1. Cs3HgCl5 in Pnma: ML-r2SCAN+rVV10 conduction-band effective mass 0.91 m_e
2. CdCa2Ba11AsP11 in P2/m, monoclinic: ML-r2SCAN+rVV10 conduction-band effective mass 0.82 m_e
3. radium molybdenum oxide Ra3MoO6 in P2_1/c, monoclinic: ML-r²SCAN conduction-band effective mass 0.91 m_e
4. Bi3CuFe3Sc2P3O24 in P3, trigonal: ML-r2SCAN+U conduction-band effective mass 5.5 m_e
5. ZnW3(PO4)6 in P1: ML-r2SCAN+U conduction-band effective mass 6.5 m_e
6. ordered NaIn0.5Ga0.5Ge2 in Cc, monoclinic: ML-r²SCAN conduction-band effective mass 0.182 m_e
7. CrLi6O5Cl in I-4m2, tetragonal: ML-r2SCAN+U conduction-band effective mass 3.6 m_e
8. dysprosium copper indium oxide DyCu4In3O8 in R-3m, rhombohedral: ML-r2SCAN+U conduction-band effective mass 0.46 m_e
9. MoTe3O12 in P-1, triclinic: ML-r²SCAN conduction-band effective mass 0.76 m_e
10. ordered CaHf0.5Ti0.5N2 in P2/m, monoclinic: ML-r²SCAN conduction-band effective mass 0.35 m_e
11. Pb2Si2O5(OH)2·H2O in Fdd2, orthorhombic: ML-r²SCAN conduction-band effective mass 1.06 m_e
12. C16H10FPOTe in P-1, triclinic: ML-r2SCAN+rVV10 conduction-band effective mass 4.8 m_e